## film of Pd (111) on Ge (100)
ML-r2SCAN+rVV10 with HSE06 band edges results
remark: this method failed a lab check
electron barrier: 0.63 eV